# Output of a DFT surrogate for possibly hypothetical materials (not calculations)

[ML-r²SCAN] La8In3 in C2/m: spectral reflectance R(λ) at 633 nm = 63.9 %